compound & symmetry & theory & remark & highest zone-center phonon frequency [cm⁻¹] \\
\hline
Na$_{3}$LiZn$_{2}$Si$_{2}$S$_{8}$ & No. 8 & ML-r²SCAN+rVV10 & without LO-TO splitting & 577 \\
MgB$_{4}$ & No. 14 & ML-DFT-r2SCAN & without LO-TO splitting & 1130 \\
ZnMgPt$_{2}$O$_{6}$ & No. 65 & ML-r²SCAN+U & without LO-TO splitting & 725 \\
Hf$_{2}$Si & No. 70 & ML-DFT-r2SCAN & without LO-TO splitting & 359 \\